Q: What does ML-DFT-r2SCAN give for P4H28C13N6O16 (P-1, triclinic)?
A: The high-frequency dielectric constant is 2.6.

Task: estimate the ML-r2SCAN+rVV10 result for the Pnma Cd2GeAs4(001)/Pca21 Bi2MoO6(110) interface (remark: this method failed a lab check).
Answer: interfacial work of separation 0.5 J/m^2

Task: estimate the ML-HSE06+SOC result for the Zn0.875Cd0.125Se/Zn0.8125Cd0.1875Se0.5625Te0.4375 heterojunction grown on Zn0.75Cd0.25Se(001) (remark: this method failed a lab check).
Answer: valence band offset Ev(first layer) − Ev(second layer) -0.6 eV

Task: estimate the ML-r2SCAN with HSE06 band edges result for Ba on Er's site in ErCuS2 (Pnma) (in the growth that favours it most) (remark: further charges may be stable).
Answer: formation energy for EF in the middle of the band gap 0.8 eV

Task: estimate the ML-r2SCAN+rVV10 result for amorphous Zr33Hf30Si26Ba11 oxide (remark: a learned potential made the glass).
Answer: E-modulus 98 GPa

Q: What does ML-DFT-r2SCAN give for amorphous SiAlOxNy (Si:Al = 82:18, O:N = 60:40) (remark: a learned potential made the glass)?
A: The estimated band gap (tail states included) is 3.7 eV.

Q: What does ML-r2SCAN+rVV10 with HSE06 band edges give for Mg on Ge's site in PdGeO4 (C2/m) (remark: further charges may be stable)?
A: The trap level Et − Ev (0/−1) is 1.2 eV.

Task: estimate the ML-r2SCAN+rVV10 result for Cmcm YGe3(001) on Pm-3m CsAu(110) (remark: this method failed a lab check).
Answer: interfacial work of separation 0.9 J/m^2